Predictions of a model fitted to DFT for materials that may not exist (not simulated directly).

ML-r²SCAN run on Sr6Si2Sb in Immm, orthorhombic finished: ratio of absorption cross-section to particle volume for a small sphere suspended in water at wavelengths of 400 to 700 nm = 15.8 μm²/μm³
ML-r²SCAN run on CaY3Zn2Cu8Sn8 in P21, monoclinic finished: ratio of absorption cross-section to particle volume for a small sphere suspended in water at wavelengths of 400 to 700 nm = 12.8 μm²/μm³
ML-r²SCAN run on ZrSi3 in Cmcm finished: ratio of absorption cross-section to particle volume for a small sphere suspended in water at wavelengths of 400 to 700 nm = 9.7 μm²/μm³
ML-r²SCAN run on Sr5In2 in Ibam finished: ratio of absorption cross-section to particle volume for a small sphere suspended in water at wavelengths of 400 to 700 nm = 30.2 μm²/μm³
ML-r²SCAN run on Ba2Al3Ga8 in Cmmm, orthorhombic finished: ratio of absorption cross-section to particle volume for a small sphere suspended in water at wavelengths of 400 to 700 nm = 10.1 μm²/μm³
ML-r²SCAN run on La3Mg3Pd2Al in P-62m, hexagonal finished: ratio of absorption cross-section to particle volume for a small sphere suspended in water at wavelengths of 400 to 700 nm = 21.9 μm²/μm³
ML-r²SCAN run on MgNi2Sn2 in P-3m1, trigonal finished: ratio of absorption cross-section to particle volume for a small sphere suspended in water at wavelengths of 400 to 700 nm = 13.4 μm²/μm³
ML-r²SCAN+rVV10 run on TaNb2W2 in I4/mmm finished: ratio of absorption cross-section to particle volume for a small sphere suspended in water at wavelengths of 400 to 700 nm = 12.0 μm²/μm³
ML-r²SCAN run on Ni3Ta in Pm-3m finished: ratio of absorption cross-section to particle volume for a small sphere suspended in water at wavelengths of 400 to 700 nm = 7.66 μm²/μm³
ML-r²SCAN run on Ta3ZrC2Sb2 in P3m1, trigonal finished: ratio of absorption cross-section to particle volume for a small sphere suspended in water at wavelengths of 400 to 700 nm = 15.0 μm²/μm³
ML-r²SCAN run on SrTaSn5Au2 in P2/m, monoclinic finished: ratio of absorption cross-section to particle volume for a small sphere suspended in water at wavelengths of 400 to 700 nm = 12.3 μm²/μm³
ML-r²SCAN run on Ag2Au6Zn in P-62m, hexagonal finished: ratio of absorption cross-section to particle volume for a small sphere suspended in water at wavelengths of 400 to 700 nm = 29.8 μm²/μm³
ML-r²SCAN run on TiOsAs in P-62m, hexagonal finished: ratio of absorption cross-section to particle volume for a small sphere suspended in water at wavelengths of 400 to 700 nm = 9.5 μm²/μm³
ML-r²SCAN run on Ba2AuGa3 in Fmmm, orthorhombic finished: ratio of absorption cross-section to particle volume for a small sphere suspended in water at wavelengths of 400 to 700 nm = 26.1 μm²/μm³
ML-r²SCAN run on PdPtAuRh in P4mm, tetragonal finished: ratio of absorption cross-section to particle volume for a small sphere suspended in water at wavelengths of 400 to 700 nm = 12.8 μm²/μm³
ML-r²SCAN run on Zr2Sc10Al9Ni in P-4m2, tetragonal finished: ratio of absorption cross-section to particle volume for a small sphere suspended in water at wavelengths of 400 to 700 nm = 15.9 μm²/μm³
ML-r²SCAN+rVV10 run on Y5SiTe5 in C2/m, monoclinic finished: ratio of absorption cross-section to particle volume for a small sphere suspended in water at wavelengths of 400 to 700 nm = 9.6 μm²/μm³
ML-r²SCAN run on Zr3Mg2AuAl3 in P4/mmm, tetragonal finished: ratio of absorption cross-section to particle volume for a small sphere suspended in water at wavelengths of 400 to 700 nm = 15.4 μm²/μm³
ML-r²SCAN run on Ba2Mg15Sc6Ni9 in I4/mmm, tetragonal finished: ratio of absorption cross-section to particle volume for a small sphere suspended in water at wavelengths of 400 to 700 nm = 19.1 μm²/μm³
ML-r²SCAN run on Sr3Al3Ni8 in Immm, orthorhombic finished: ratio of absorption cross-section to particle volume for a small sphere suspended in water at wavelengths of 400 to 700 nm = 22.4 μm²/μm³
ML-r²SCAN run on LuAg6Al6 in Immm, orthorhombic finished: ratio of absorption cross-section to particle volume for a small sphere suspended in water at wavelengths of 400 to 700 nm = 12.2 μm²/μm³
ML-r²SCAN run on Ge3Al5 in I4/mmm, tetragonal finished: ratio of absorption cross-section to particle volume for a small sphere suspended in water at wavelengths of 400 to 700 nm = 4.56 μm²/μm³
ML-r²SCAN run on CaPd3ZnB in I4mm finished: ratio of absorption cross-section to particle volume for a small sphere suspended in water at wavelengths of 400 to 700 nm = 20.8 μm²/μm³
ML-r²SCAN run on TiInAl2 in P-31m, trigonal finished: ratio of absorption cross-section to particle volume for a small sphere suspended in water at wavelengths of 400 to 700 nm = 11.3 μm²/μm³
ML-r²SCAN run on SrCaMgGe in F-43m, cubic finished: ratio of absorption cross-section to particle volume for a small sphere suspended in water at wavelengths of 400 to 700 nm = 18.6 μm²/μm³
ML-r²SCAN+rVV10 run on Al5GeTe5 in C2/m, monoclinic finished: ratio of absorption cross-section to particle volume for a small sphere suspended in water at wavelengths of 400 to 700 nm = 6.51 μm²/μm³
ML-r²SCAN run on La4Mg28Fe3Ni3 in R-3m, rhombohedral finished: ratio of absorption cross-section to particle volume for a small sphere suspended in water at wavelengths of 400 to 700 nm = 16.8 μm²/μm³
ML-r²SCAN run on Mg2BeCu18Si6S12 in P63/mmc, hexagonal finished: ratio of absorption cross-section to particle volume for a small sphere suspended in water at wavelengths of 400 to 700 nm = 11.3 μm²/μm³
ML-r²SCAN run on PtZn2 in Pm, monoclinic finished: ratio of absorption cross-section to particle volume for a small sphere suspended in water at wavelengths of 400 to 700 nm = 19.2 μm²/μm³
ML-r²SCAN run on Ca6La4Ni15Sn25 in Ibam finished: ratio of absorption cross-section to particle volume for a small sphere suspended in water at wavelengths of 400 to 700 nm = 15.1 μm²/μm³
ML-r²SCAN run on MgIr4Sn3 in I4/mmm, tetragonal finished: ratio of absorption cross-section to particle volume for a small sphere suspended in water at wavelengths of 400 to 700 nm = 16.3 μm²/μm³
ML-r²SCAN run on Zr8C5 in C2/m, monoclinic finished: ratio of absorption cross-section to particle volume for a small sphere suspended in water at wavelengths of 400 to 700 nm = 15.8 μm²/μm³